Estimates for ideal, clean interfaces

{"formula": "ZnTiO3(0001) with a La(111) overlayer", "xc": "ML-predicted r²SCAN+rVV10", "remark": "this method failed a lab check: a work of adhesion's change between two substrates", "W_sep [J/m^2]": 2.21}
{"formula": "Nb2GaC(0001)/Pd(100)", "xc": "ML-predicted r²SCAN+rVV10", "W_sep [J/m^2]": 5.53}
{"formula": "VIr3(100)/BiO2(100)", "xc": "ML-predicted r²SCAN+rVV10", "remark": "this method failed a lab check: work of separation", "W_sep [J/m^2]": 3.95}
{"formula": "Mo3Ge(100)/CdCN2(11-20)", "xc": "ML-predicted r²SCAN+rVV10", "remark": "this method failed a lab check: work of separation", "W_sep [J/m^2]": 1.65}
{"formula": "Pm-3m YbHg(100) on Pm-3n V3Si(100)", "xc": "ML-predicted r²SCAN+rVV10", "W_sep [J/m^2]": 2.4}
{"formula": "I4/m Zr5Te4(110) on P21/c NdSe2(100)", "xc": "ML-predicted r²SCAN+rVV10", "remark": "this method failed a lab check: work of separation", "W_sep [J/m^2]": 0.72}
{"formula": "HfN(001) with a Ca(111) overlayer", "xc": "ML-predicted r²SCAN+rVV10", "remark": "this method has passed no lab check, and failed one on pairs that react", "W_sep [J/m^2]": 1.45}
{"formula": "Fe(111)/Pd(100)", "xc": "ML-predicted r²SCAN+rVV10", "W_sep [J/m^2]": 3.95}
{"formula": "rhombohedral MoS2(0001)/AgLaOS(001)", "xc": "ML-predicted r²SCAN+rVV10", "W_sep [J/m^2]": 0.7}
{"formula": "P-3m1 NiTe2(0001) on Fddd TiGe2(010)", "xc": "ML-predicted r²SCAN+rVV10", "W_sep [J/m^2]": 0.94}
{"formula": "P4/mmm TaRu(101) on F-43m CdTe(100)", "xc": "ML-predicted r²SCAN+rVV10", "remark": "this method failed a lab check: work of separation", "W_sep [J/m^2]": 1.8}
{"formula": "P63/mmc Hf3Al3C5(0001) on Fm-3m BaO(100)", "xc": "ML-predicted r²SCAN+rVV10", "remark": "this method failed a lab check: work of separation", "W_sep [J/m^2]": 1.18}
{"formula": "CaZn2As2(10-11)/AlGaAs2(001) [zincblende (100)]", "xc": "ML-predicted r²SCAN+rVV10", "W_sep [J/m^2]": 0.83}
{"formula": "TaB(111) with a Be(0001) overlayer", "xc": "ML-predicted r²SCAN+rVV10", "remark": "this method has passed no lab check, and failed one on pairs that react", "W_sep [J/m^2]": 3.66}
{"formula": "CrB(111)/TbMg(100)", "xc": "ML-predicted r²SCAN+rVV10", "W_sep [J/m^2]": 3.28}
{"formula": "hexagonal La(0001)/Cu3Al(100)", "xc": "ML-predicted r²SCAN+rVV10", "W_sep [J/m^2]": 2.54}
{"formula": "Nb3Ge(110)/InTe(110)", "xc": "ML-predicted r²SCAN+rVV10", "W_sep [J/m^2]": 2.5}
{"formula": "Fd-3m YPt2(110) on F-43m ScNiBi(110)", "xc": "ML-predicted r²SCAN+rVV10", "remark": "this method failed a lab check: work of separation", "W_sep [J/m^2]": 2.61}
{"formula": "P6/mmm HfB2(10-11) on P41212 TeO2(100)", "xc": "ML-predicted r²SCAN+rVV10", "remark": "this method failed a lab check: work of separation", "W_sep [J/m^2]": 1.52}
{"formula": "Fm-3m SrS(100) on R-3m Sb2Te2Se(0001)", "xc": "ML-predicted r²SCAN+rVV10", "W_sep [J/m^2]": 0.33}
{"formula": "Tb(10-10)/Ba2ZnAs2(010)", "xc": "ML-predicted r²SCAN+rVV10", "remark": "this method failed a lab check: work of separation", "W_sep [J/m^2]": 1.12}
{"formula": "PtTe2(0001)/AlAs(111)B", "xc": "ML-predicted r²SCAN+rVV10", "remark": "this method failed a lab check: work of separation", "W_sep [J/m^2]": 0.66}
{"formula": "NbRu(110)/GeS(100)", "xc": "ML-predicted r²SCAN+rVV10", "remark": "this method failed a lab check: work of separation", "W_sep [J/m^2]": 2.27}
{"formula": "LaPd3(100)/BaNb7O9(001)", "xc": "ML-predicted r²SCAN+rVV10", "W_sep [J/m^2]": 2.6}